Surrogate-model predictions (not simulated directly):

* amorphous W32Zn24Si22Ga22 oxide: ML-r2SCAN+rVV10 (remark: a learned potential made the glass) formation energy -2.23 eV per atom
* MgRb6Br2Cl6 (space group Fm-3m): ML-r2SCAN r2SCAN high-frequency relative permittivity 2.28